Neural-network predictions for known or invented materials.

With ML-r²SCAN+U, we obtain for ScHf2AcO6 in P1 an elastic constant C13 of 123 GPa.

Calculations on CuCrP2Se6 in P1 with ML-r²SCAN+rVV10 yield an elastic constant C13 of 8 GPa.

Calculations on La5ErMg4 in P4/mmm with ML-r2SCAN yield an elastic constant C13 of 29 GPa.

Calculations on CsVCaO4 in P21/c with ML-r²SCAN+rVV10 yield an elastic constant C13 of 28 GPa.

With ML-r2SCAN, we obtain for Mg21Ta15In7Mo3 in P-1 an elastic constant C13 of 47 GPa.

With ML-r2SCAN, we obtain for NbMn4P2 in P42/mnm an elastic constant C13 of 91 GPa.

Calculations on Ce4Pu3O12 in P-1 with ML-r²SCAN+U yield an elastic constant C13 of 101 GPa.

With ML-r2SCAN, we obtain for Sc2TiIr3 in Cmmm an elastic constant C13 of 163 GPa.

Calculations on Sc3Ru4In in R-3m with ML-r2SCAN yield an elastic constant C13 of 111 GPa.

Calculations on Dy2Al3Ge2 in C2/m with ML-r2SCAN yield an elastic constant C13 of 42 GPa.

Calculations on As4Ag3Sn in P3m1 with ML-r2SCAN yield an elastic constant C13 of 49 GPa.

With ML-r2SCAN, we obtain for Zr2CoNi9 in P4/mmm an elastic constant C13 of 153 GPa.

With ML-r²SCAN+rVV10, we obtain for C6H8MgClO3P in C2/c an elastic constant C13 of 15 GPa.

Calculations on CaLa2Ni4Ag2 in P6/mmm with ML-r2SCAN yield an elastic constant C13 of 53 GPa.

Calculations on ZrIn3Ga2Bi3W3O23 in P-1 with ML-r2SCAN yield an elastic constant C13 of 86 GPa.

Calculations on ZnFeGaO4 in Imma with ML-r²SCAN+U yield an elastic constant C13 of 151 GPa.

Calculations on Th3Sc3Zn2GaPt3 in R3m with ML-r2SCAN yield an elastic constant C13 of 73 GPa.

Calculations on La2ScIn2 in P4/mbm with ML-r2SCAN yield an elastic constant C13 of 43 GPa.

Calculations on P24H18CuNb2O8 in P-1 with ML-r²SCAN+rVV10 yield an elastic constant C13 of 11 GPa.

Calculations on TiV6Mg2 in C2/m with ML-r2SCAN yield an elastic constant C13 of 57 GPa.

Calculations on K4BaSc2Se14 in P63/mmc with ML-r²SCAN+rVV10 yield an elastic constant C13 of 15 GPa.

With ML-r2SCAN, we obtain for BaCaSc2Ag2Au in P-4m2 an elastic constant C13 of 35 GPa.

Calculations on Ga2CrSbO6 in P21/c with ML-r²SCAN+U yield an elastic constant C13 of 123 GPa.

Calculations on TiB in I41/amd with ML-r2SCAN yield an elastic constant C13 of 94 GPa.